# Machine-learning estimates for possibly hypothetical materials (not calculations)

1. H7C16N2OF6 (space group Pca2_1, orthorhombic): ML-r2SCAN+rVV10 shear modulus 7.0 GPa